Rough figures, taken from calculations and perturbed at random

approximate HSE06 predicts that substitutional C on the O site with C substituting for O as its nearest neighbour in monoclinic HfO2 (remark: C_O–C_O(+4) has rearranged away from the named sites; a level of C_O–C_O may be missing) has a charge-conserving binding energy for C_O(+1) + C_O(+3) → C_O–C_O(+4) of 4.07 eV.